Estimates for ideal, clean interfaces

Crystal & Theory & Remark & Result \\
\hline
Im-3m Ta(111) on P-3m1 CaO2H2(0001) & estimated r2SCAN+rVV10 & this method failed a lab check: work of separation & work of separation per unit area 1.03 J m⁻² \\
cubic ErAs (100) covered by cubic TiN (100) & estimated r2SCAN+rVV10 & - & work of separation per unit area 1.24 J m⁻² \\
C2/m CoGe(100) on P63/mmc RhTe(10-11) & estimated r2SCAN+rVV10 & - & work of separation per unit area 2.18 J m⁻² \\
Fddd TiSi2(001) on Fm-3m Co2MnSi(110) & estimated r2SCAN+rVV10 & - & work of separation per unit area 3.92 J m⁻² \\
cubic Ca₂Nb₂O₇ (110)/tetragonal Cu₂ZnGeS₄ (110) & estimated r2SCAN+rVV10 & - & work of separation per unit area 0.44 J m⁻² \\
orthorhombic Ag$_2$BaSnS$_4$ (001) covered by tetragonal LiOH (001) & estimated r2SCAN+rVV10 & - & work of separation per unit area 0.21 J m⁻² \\
I4/mmm In(001) on Pm-3m VTc(100) & estimated r2SCAN+rVV10 & - & work of separation per unit area 3.56 J m⁻² \\
Pb (001)/ZnTiO$_3$ (10$\bar{1}$4) (ilmenite structure) interface & estimated r2SCAN+rVV10 & this method failed a lab check: a work of adhesion's change between two substrates & interface separation energy 0.49 J m⁻² \\
I-43d Cu15Si4(110) on Pm-3m NiAl(110) & estimated r2SCAN+rVV10 & - & work of separation per unit area 3.12 J m⁻² \\
Pm-3m Cu3Au(110) on C2/c LiTa3O8(110) & estimated r2SCAN+rVV10 & this method failed a lab check: work of separation & work of separation per unit area 0.75 J m⁻² \\
hexagonal MgTe (10$\bar{1}$0) covered by tetragonal TaNi$_2$ (110) & estimated r2SCAN+rVV10 & this method failed a lab check: work of separation & work of separation per unit area 1.48 J m⁻² \\
cubic BeSe (100) covered by cubic Au (100) & estimated r2SCAN+rVV10 & this method failed a lab check: work of separation & work of separation per unit area 1.08 J m⁻² \\
trigonal BaMg$_2$Sb$_2$ (0001) covered by cubic LaPt$_2$ (111) & estimated r2SCAN+rVV10 & this method failed a lab check: work of separation & work of separation per unit area 1.61 J m⁻² \\
Fm-3m TiC(100) on Pnma IrSi(010) & estimated r2SCAN+rVV10 & - & work of separation per unit area 2.63 J m⁻² \\
cubic Pd (111) covered by cubic BaMoO$_3$ (100) & estimated r2SCAN+rVV10 & - & work of separation per unit area 2.24 J m⁻² \\
orthorhombic ThS$_2$ (100) covered by tetragonal Ba$_3$TiS$_5$ (001) & estimated r2SCAN+rVV10 & - & work of separation per unit area 1.05 J m⁻² \\
tetragonal SrGa$_4$ (101) covered by cubic Ta (110) & estimated r2SCAN+rVV10 & - & work of separation per unit area 3.21 J m⁻² \\
I4/mcm Ta2Si(101) on Pm-3m AuZn(100) & estimated r2SCAN+rVV10 & - & work of separation per unit area 3.45 J m⁻² \\
orthorhombic CaPtO$_3$ (010) covered by orthorhombic Mo$_2$C (101) & estimated r2SCAN+rVV10 & this method failed a lab check: work of separation & work of separation per unit area 4.31 J m⁻² \\
P63/mmc Dy(0001) on P63/mmc Hf(10-10) & estimated r2SCAN+rVV10 & - & work of separation per unit area 2.93 J m⁻² \\
Cmcm HfSi2(021) on I-42d CuInSe2(101) & estimated r2SCAN+rVV10 & this method failed a lab check: work of separation & work of separation per unit area 1.03 J m⁻² \\
Cu (111)/TiO$_2$ (101) (anatase structure) interface & estimated r2SCAN+rVV10 & this method failed a lab check: a work of adhesion's change between two substrates & interface separation energy 0.74 J m⁻² \\
cubic FeSi (110) covered by tetragonal FeNi (001) & estimated r2SCAN+rVV10 & this method failed a lab check: work of separation & work of separation per unit area 4.2 J m⁻² \\
Pm-3m ZrRh3(111) on I41/amd YSi2(001) & estimated r2SCAN+rVV10 & - & work of separation per unit area 3.92 J m⁻² \\